Approximate values from a learned model for possibly hypothetical materials.

compound  symmetry  system  theory  result
Ir₇In₃  #11  (10-2) surface plane  ML-r2SCAN  adsorption energy of H by r2SCAN -0.68 eV
YZnGaGe  #164  (0001) surface plane  ML-RPBE  adsorption energy of N by RPBE 0.35 eV
ZnAlCrSe₄  #2  (010) surface plane  an ML model of the study of adsorption in HSE06 (starting from r²SCAN's structures)  adsorption energy of CO by HSE06 -0.63 eV
Ca₂GaNi₅Pd₂Pt₇  #182  (11-22) surface plane  ML-RPBE  adsorption energy of C by RPBE 1.92 eV
Pd₅GaSi  #185  (10-10) surface plane  an ML model of the study of adsorption in HSE06+D4 (starting from r²SCAN's structures)  adsorption energy of H by HSE06+D4 -0.52 eV
Hf6MnSi2  P-62m  (11-20) surface  ML-RPBE  adsorption energy of N by RPBE -2.88 eV
PdCu₄Si₂  #65  (110) surface plane  an ML model of the study of adsorption in HSE06+D4 (starting from r²SCAN's structures)  adsorption energy of OH by HSE06+D4 -0.57 eV
LiTa₁₂O₁₂  #25  (110) surface plane  an ML model of the study of adsorption in HSE06 (starting from r²SCAN's structures)  adsorption energy of CO by HSE06 -2.70 eV
ThCuGe2  P4/nmm  (112) surface  ML-RPBE  adsorption energy of Cl by RPBE -2.01 eV
Bi₂MoO₄(TeO₃)₂  #15  (20-1) surface plane  ML-RPBE  adsorption energy of O by RPBE 2.99 eV
TbRuIn₄  #63  (112) surface plane  ML-RPBE  adsorption energy of C by RPBE 2.37 eV
Au₃Mg₇Rh₄  #12  (112) surface plane  ML-r2SCAN  adsorption energy of S by r2SCAN -2.09 eV
mercury sulfide (HgS)  #5  (11-1) surface plane  ML-r2SCAN  adsorption energy of OOH by r2SCAN 4.35 eV
Ga₂Fe₅Sn₃Pd₂₅  #39  (010) surface plane  ML-RPBE  adsorption energy of O by RPBE 1.17 eV
Zr₇VC₈  #225  (551) surface plane  an ML model of the study of adsorption in HSE06 (starting from r²SCAN+rVV10's structures)  adsorption energy of O by HSE06 -0.55 eV
Ta₂Ru₃Ga  #139  (001) surface plane  ML-r2SCAN  adsorption energy of N by r2SCAN -0.77 eV
BaMg₂S₃  #71  (011) surface plane  ML-RPBE  adsorption energy of OH by RPBE 1.06 eV
VPdAu  #40  (111) surface plane  ML-r2SCAN  adsorption energy of CO by r2SCAN -1.64 eV
Li6Al2Si  P-3m1  (10-14) surface  an ML model of the study of adsorption in HSE06+D4 (starting from r²SCAN's structures)  adsorption energy of O by HSE06+D4 -2.29 eV
Fe₂Sn₃Ge  #164  (10-14) surface plane  ML-RPBE  adsorption energy of O by RPBE 0.19 eV
Y2MgRh4Al  P4/nmm  (100) surface  ML-RPBE  adsorption energy of N by RPBE -0.79 eV
RhPt4Cu2  R-3m  (10-17) surface  ML-r2SCAN  adsorption energy of CO by r2SCAN -2.07 eV
CoHf₃S₆  #148  (0001) surface plane  ML-r2SCAN  adsorption energy of CH3 by r2SCAN 0.55 eV
Sc₃MgZr₂  #123  (100) surface plane  an ML model of the study of adsorption in HSE06 (starting from r²SCAN's structures)  adsorption energy of H by HSE06 -1.07 eV
PtBiSb  #198  (100) surface plane  ML-RPBE  adsorption energy of OH by RPBE 0.43 eV
HfC  Fm-3m  (100) surface  an ML model of the study of adsorption in HSE06 (starting from r²SCAN's structures)  adsorption energy of O by HSE06 0.27 eV
C9H9ClO3  P21  (010) surface  an ML model of the study of adsorption in HSE06+D4 (starting from r²SCAN+U's structures)  adsorption energy of CO by HSE06+D4 -0.19 eV
Be₆MnN₂  #12  (20-1) surface plane  an ML model of the study of adsorption in HSE06+D4 (starting from r²SCAN's structures)  adsorption energy of N by HSE06+D4 -0.68 eV
La₂Pd₃Cd  #62  (013) surface plane  ML-RPBE  adsorption energy of H by RPBE -0.38 eV
PtMoN₂  #187  (20-21) surface plane  an ML model of the study of adsorption in HSE06 (starting from r²SCAN+rVV10's structures)  adsorption energy of H by HSE06 -1.23 eV
Mn3GaN  Pm-3m  (111) surface  ML-BEEF-vdW, on RPBE's structures  adsorption energy of H by BEEF-vdW -0.51 eV
Ba₂Ti₃Nb₄Se₁₈  #14  (100) surface plane  ML-RPBE  adsorption energy of N by RPBE 1.56 eV